Output of a DFT surrogate for real and hypothetical materials (not simulated directly):

Fr2LiCrF6 [P-1, no. 2] by ML-r2SCAN+U => CBM effective mass 12.5 m_0
KNa2AcBr6 [R3, no. 146] by ML-r2SCAN+rVV10 => CBM effective mass 0.41 m_0
AgH3C5Se3S [P-1, no. 2] by ML-r²SCAN => CBM effective mass 1.78 m_0
AlFe2O3F3 [F-43m, no. 216] by ML-r²SCAN => CBM effective mass 12.2 m_0
MnNb2Mo5O18 [Cmc21, no. 36] by ML-r2SCAN+U => CBM effective mass 3.0 m_0
Na2AgYCl6 [R3, no. 146] by ML-r2SCAN+rVV10 => CBM effective mass 1.03 m_0
Ca12Mg8S5O15 [P-1, no. 2] by ML-r2SCAN+rVV10 => CBM effective mass 0.67 m_0
Mn7Cr2NiO18 [R-3, no. 148] by ML-r2SCAN+U => CBM effective mass 4.2 m_0
SnCF8 [P-421m, no. 113] by ML-r2SCAN+rVV10 => CBM effective mass 0.88 m_0
ZnInAlTe2Se2 [P1] by ML-r2SCAN+rVV10 => CBM effective mass 0.241 m_0
Ca2Mg2Si3SnO12 [P21, no. 4] by ML-r²SCAN => CBM effective mass 0.50 m_0
NaHg3Cu4Te2O12 [C2/m, no. 12] by ML-r²SCAN => CBM effective mass 2.29 m_0